Surrogate-model predictions

ordered Hf0.5Zr0.5O2 in Pc, Ga_Hf–Cd_Zr, an ordered alloy | ML-predicted HSE06 hybrid DFT | association energy (positive = bound) for (Cd_Zr-Ga_Hf)⁺ formed from Cd_Zr⁰ + Ga_Hf⁺: 0.95 eV
beta-Si3N4 in P63/m, Hf_Si–Ag_Si | estimated HSE06 hybrid DFT | association energy (positive = bound) for (Ag_Si-Hf_Si)⁰ formed from Ag_Si⁰ + Hf_Si⁰: 0.36 eV
tetragonal ZrO2 in P42/nmc, vacancy-assisted diffusion of substitutional C on O sites, doubly negative | surrogate r2SCAN meta-GGA | migration barrier: 2.78 eV
c-Si, K_i–Pd_Si | surrogate HSE06 hybrid DFT | association energy (positive = bound) for (Pd_Si-K_i)⁻ formed from Pd_Si⁻ + K_i⁺ + e⁻: 0.76 eV
wurtzite AlN, Mg_Al–Cl_N | ML-estimated HSE06 hybrid DFT | association energy (positive = bound) for (Cl_N-Mg_Al)⁺ formed from Cl_N²⁺ + Mg_Al⁻: 1.54 eV
alpha-Al2O3 in R-3c, Fe on Al's site next to La on Al's site | estimated HSE06 hybrid DFT | association energy (positive = bound) for Fermi level in the middle of the gap: 0.31 eV
HfO2 in Pca21, Cd migration by the interstitial mechanism, polar orthorhombic, charge +1 | surrogate r2SCAN meta-GGA | migration barrier: 1.54 eV
h-BN, N_B–Hf_B | ML-predicted HSE06 hybrid DFT (remark: shallow levels aren't counted) | E(-/2-) - E_VBM: 5.42 eV
4H-SiC in P63mc, Mn_i–Sc_Si | estimated HSE06 hybrid DFT | association energy (positive = bound) for (Sc_Si-Mn_i)⁻ formed from Sc_Si⁻ + Mn_i⁰: 0.58 eV
2H-WSe2, Si_Se–Sc_W | ML-estimated HSE06 hybrid DFT | association energy (positive = bound) for neutral defects: 0.92 eV
wurtzite GaN in P63mc, F on N's site next to Hf on Ga's site | ML-estimated HSE06 hybrid DFT | association energy (positive = bound) for (F_N-Hf_Ga)⁺ formed from F_N⁰ + Hf_Ga⁺: 0.52 eV
α-BeO, Si_Be–Br_O | ML-HSE06 hybrid DFT | association energy (positive = bound) for Fermi level at the conduction band minimum: 1.55 eV
cubic Y2O3, Hf_Y–As_O | surrogate HSE06 hybrid DFT (remark: shallow levels aren't counted) | E_CBM - E(4+/3+): 4.19 eV
hexagonal La2O3, Ti_La–O_La | ML-estimated HSE06 hybrid DFT (remark: shallow levels aren't counted) | E(4-/5-) - E_VBM: 4.51 eV
rutile GeO2 in P42/mnm, Mn_i–Cr_i | ML-estimated HSE06 hybrid DFT | association energy (positive = bound) for (Cr_i-Mn_i)³⁺ formed from Cr_i²⁺ + Mn_i⁺: 0.32 eV
B4 ZnO, K_i–P_O | ML-estimated HSE06 hybrid DFT (remark: shallow levels aren't counted) | E_CBM - E(4+/2+): 2.52 eV